# Machine-learning estimates for possibly hypothetical materials

ML-r2SCAN run on ILiO6Sr2 (C2/m, No. 12), (110) face finished: ionization energy = 5.00 eV
ML-HSE06 run on CaMgO6Re2 (Pmc21, No. 26) finished: estimated energy band gap = 2.62 eV
ML-HSE06 run on Bi4F44Rb7Zr (P1, No. 1) finished: estimated energy band gap = 2.58 eV
ML-r2SCAN+rVV10 with HSE06 band edges run on ZrSiSe/1L phosphorene contact (remark: this method failed a lab check) finished: Schottky barrier to the conduction band = 0.95 eV
an ML model of a learned potential run on SiScAlOxNy glass (Si:Sc:Al = 81:14:5, O:N = 77:23) finished: mass density ρm = 2.63 g/cm3
ML-r2SCAN with HSE06 band edges run on GdB6/3C-SiC(110) interface (remark: this method failed a lab check; 4f levels left out) finished: Schottky barrier to the conduction band = 0.63 eV
ML-r2SCAN run on TeYOxNy glass (Te:Y = 86:14, O:N = 86:14) (remark: a learned potential made the glass) finished: energy of formation (E_form) = -1.56 eV per atom
ML-r2SCAN run on HfMg4Mn2Ta (I4/mmm, No. 139) finished: incompressibility = 67 GPa
ML-r2SCAN+rVV10 run on Sr(111) on Li2SiO3(100) (lithium metasilicate structure) (remark: this method failed a lab check) finished: W_sep = 0.44 J/m2
ML-HSE06 run on B3Ba3F5O9Sr4 (P63mc, No. 186) finished: electronic part of the relative permittivity (εel) = 2.73
ML-DD-RSH-CAM run on SnO2 (I-43m), Cl on O's site (remark: further charges may be stable) finished: (0/1+) donor level above the valence band = 5.59 eV
ML-r2SCAN run on RbAlO2 (rubidium aluminate) (Fd-3m, No. 227), (111) face finished: ionization energy = 3.32 eV
ML-r2SCAN run on Ge2PdRu (Pmn21, No. 31) finished: Drude plasma energy ħΩ_p = 3.26 eV
ML-r2SCAN+rVV10 run on Se2Sr3Te (Ibca, No. 73) finished: estimated energy band gap = 2.29 eV
ML-r2SCAN+rVV10 with HSE06 band edges run on I-42d CuAlSe2(110) covered by Fm-3m Al(110) (remark: this method failed a lab check) finished: Schottky barrier to the conduction band = 1.11 eV
ML-r2SCAN+rVV10 with HSE06 band edges run on LaPO4(001) (monazite structure)–Ir(001) interface finished: Schottky barrier to the conduction band = 3.94 eV
ML-r2SCAN run on PtSn (C2/m, No. 12), (001) face finished: surface energy σ = 0.99 J/m2
ML-r2SCAN run on Au3BiGaP3Pd12 (R3m, No. 160) finished: enthalpy of formation = -0.36 eV per atom
ML-r2SCAN+D4 run on MnO32Sc7V8 (P1, No. 1), (011) face finished: surface energy σ = 0.78 J/m2
ML-HSE06 + spin-orbit coupling run on Si0.0625Ge0.84375Sn0.09375–Si heterointerface, (110) orientation, at the in-plane lattice constant of Ge (remark: this method failed a lab check) finished: VBO (Si0.0625Ge0.84375Sn0.09375 − Si) = 0.73 eV
ML-r2SCAN run on In2OTe2 (Cc, No. 9) finished: electronic part of the relative permittivity (εel) = 7.87
ML-HSE06 run on La4MgN4O (I4/m, No. 87) finished: electronic part of the relative permittivity (εel) = 7.20
ML-r2SCAN run on B6HfMg2 (P6/mmm, No. 191) finished: intrinsic resistivity at 300 K = 11.1 uOhm cm
ML-r2SCAN run on Pr5Bi4Te (R-3m) finished: intrinsic resistivity at 300 K = 36.0 uOhm cm